# Properties predicted by machine learning for materials that may not exist

Compound & Symmetry & Case & Method & Remark & Result \\
\hline
La2(SO3)(SO4) & Cm & calculated at 300 K & ML-r²SCAN & - & isotopically pure lattice thermal conductivity 1.5 W/(m K) \\
P63mc ZnO(10-10) on Fm-3m GeTe(110), fit 3 & - & - & ML-r2SCAN+rVV10 & this method failed a lab check & work of separation 0.8 J/m² \\
ordered CsCo2As0.25P1.75 & P4/mmm & - & ML-r²SCAN & - & shear modulus 36 GPa \\
Te20O41(12-3) surface & P1 & - & ML-r²SCAN & - & ionization potential 6.1 eV \\
CaZrIr2 & P2/m & - & ML-GGA-PBEsol & - & bulk modulus 128 GPa \\
Sr2MnGaS5 & P1 & - & ML-r²SCAN & - & energy of formation -1.6 eV per atom \\
Zn13Ni3Rh3Au & C2/m & - & ML-r²SCAN & - & bulk modulus 140 GPa \\
interface of β-(AlxGa1−x)2O3 (x = 0.625) with β-(AlxGa1−x)2O3 (x = 0.25), (001) orientation, at the in-plane lattice constant of β-AlIn0.5Ga0.5O3 & - & - & an ML model of a dielectric-dependent hybrid + SOC & this method failed a lab check & hole barrier from the first layer into the second -0.2 eV \\
amorphous La0.88Ba0.12Ox & - & - & ML-r2SCAN+rVV10 & a learned potential made the glass & Young's modulus 67 GPa \\
amorphous B0.42Fe0.36Co0.22 & - & - & ML-r²SCAN & a learned potential made the glass & density 7.1 g/cm³ \\
Y2Ru2Ga(001) surface & Immm & - & ML-RPBE & - & adsorption energy of OH by RPBE -1.8 eV \\
LiSbTe3 & P-1 & neutral Li vacancy, Li-rich & ML-r²SCAN & - & defect formation energy 2.2 eV \\
KBa2Ag3Te6 & Pmmn & (001) surface & ML-r2SCAN+rVV10 & - & surface energy 0.3 J/m² \\
Ca9Ga2Ag26Pd3 & C2/m & - & ML-r²SCAN & - & predicted band gap 0.0 eV \\
SrHf15O31 & P1 & - & ML-r²SCAN & - & mean electron mass 4 electron masses \\
amorphous Ba0.57Si0.43Ox & - & - & ML-r2SCAN+rVV10 & a learned potential made the glass & formation energy -3.2 eV/atom \\